Machine-learning estimates for possibly hypothetical materials (not calculations)

a-Ta-Zr-Sr-O-N (cation ratio Ta:Zr:Sr = 61:22:17, N/(N+O) = 0.06) was studied in ML-r²SCAN+rVV10 (remark: a learned potential made the glass), where its energy of formation from the elements equals -3.13 eV atom⁻¹.
a-W0.58Zn0.32Sn0.1Ox was studied in ML-r²SCAN+rVV10 (remark: a learned potential made the glass), where its energy of formation from the elements equals -2.10 eV atom⁻¹.
amorphous aluminum lanthanum oxide (La/(Al+La) = 0.17) was studied in ML-r²SCAN+rVV10 (remark: a learned potential made the glass), where its energy of formation from the elements equals -3.34 eV atom⁻¹.
Within ML-r²SCAN+rVV10, a-Ta–Sb–S (40 at.% Ta, 21 at.% Sb and 39 at.% S) (remark: a learned potential made the glass) is found to have an energy of formation from the elements of -0.54 eV atom⁻¹.
Within ML-r²SCAN+rVV10, a-Ti–Sb–Se (11 at.% Ti, 41 at.% Sb and 48 at.% Se) (remark: a learned potential made the glass) is found to have an energy of formation from the elements of -0.32 eV atom⁻¹.
a-Si0.36Ga0.27W0.23Zn0.14Ox was studied in ML-r²SCAN+rVV10 (remark: a learned potential made the glass), where its energy of formation from the elements equals -2.34 eV atom⁻¹.
Within ML-r²SCAN+rVV10, a-ZnWGeOx (Zn:W:Ge = 80:13:7) (remark: a learned potential made the glass) is found to have an energy of formation from the elements of -1.74 eV atom⁻¹.
Within ML-r²SCAN+rVV10, amorphous Ta84Bi16 oxide (remark: a learned potential made the glass) is found to have an energy of formation from the elements of -2.84 eV atom⁻¹.
Y–Ta–B amorphous alloy (69 at.% Y, 9 at.% Ta and 22 at.% B) was studied in ML-r2SCAN (remark: a learned potential made the glass), where its energy of formation from the elements equals 0.04 eV atom⁻¹.
Within ML-r²SCAN+rVV10, amorphous Hf69Si31 oxynitride with 44% N (remark: a learned potential made the glass) is found to have an energy of formation from the elements of -2.57 eV atom⁻¹.
amorphous Co41Zn25Zr18Si16 oxide was studied in ML-r²SCAN+rVV10 (remark: a learned potential made the glass), where its energy of formation from the elements equals -2.41 eV atom⁻¹.
a-Al0.61Si0.27B0.12Ox was studied in ML-r²SCAN+rVV10 (remark: a learned potential made the glass), where its energy of formation from the elements equals -3.04 eV atom⁻¹.